Machine-learning estimates, not calculations

ML-estimated HSE06 predicts that the 1NN complex of the Nb-on-Hf substitution with the Li-on-Hf substitution in monoclinic HfO2 has a reaction energy gain for Li_Hf(-3) + Nb_Hf(0) → Li_Hf–Nb_Hf(-3) of 0.23 eV. ML-estimated HSE06 predicts that the nearest-neighbour configuration of substitutional Ga on the Al site and B on the Al sublattice in alpha-Al2O3 (R-3c) has an energy lowering upon pairing, B_Al(-2) + Ga_Al(-2) → B_Al–Ga_Al(-4) of -0.06 eV. surrogate HSE06 gives substitutional Be on the Si site immediately neighbouring the V_Si defect in diamond cubic Si (Fd-3m) a charge-conserving binding energy for Be_Si(-2) + v_Si(+1) → Be_Si–v_Si(-1) of 1.55 eV. ML-predicted HSE06 predicts that the O_N-Zr_Ga complex in wurtzite GaN (P63mc) has a binding energy (positive if they attract) (Fermi level at the valence band's top) of -0.49 eV. ML-predicted HSE06 gives Ti on Zr's site next to W on Zr's site in monoclinic ZrO2 (P21/c) a binding energy in the neutral charge state of 0.16 eV. surrogate r2SCAN predicts that interstitially diffusing Pt in the +2 charge state in cubic BN has a migration enthalpy of 2.42 eV. estimated HSE06 gives the first-neighbour pair formed by a single Cu interstitial and interstitial O in 4H-SiC a binding energy with pair and constituents neutral of 0.89 eV. ML-HSE06 predicts that a single O atom replacing N in the first coordination shell of Cd occupying one Al site in 2H-AlN (remark: shallow levels aren't counted) has a thermodynamic 0/-2 level above the valence band of 5.52 eV.